Approximate values from a learned model for materials that may not exist

Formula; Symmetry; Method; Electron effective mass m* [m0]
Li3ScI6; C2; ML-r²SCAN+rVV10; 2.67
Pb3Al3Ge2SbO14; P-1; ML-r²SCAN; 0.71
KMnBr2Cl; P4/mmm; ML-r²SCAN+U+rVV10; 0.43
KCa2Be2Sb3; Pnma; ML-r²SCAN+rVV10; 0.57
Tl3CaMn2Cl9; P-3m1; ML-r²SCAN+U+rVV10; 0.69
CrSn3Sb2(PO4)6; P1; ML-r²SCAN+U; 5.7
Sr(BF4)2; P-4n2; ML-r²SCAN; 0.67
SiAsSe; Pnna; ML-r²SCAN+rVV10; 0.65
Cs3BiU2S9; P-3m1; ML-r²SCAN+rVV10; 6.9
SrPd6Br12; R-3m; ML-r²SCAN; 1.95
BaMn2P4PbO16; P1; ML-r²SCAN+U; 4.0
C14H18N2O4S; P-1; ML-HSE06 with spin-orbit coupling where it matters, over all directions; 6.8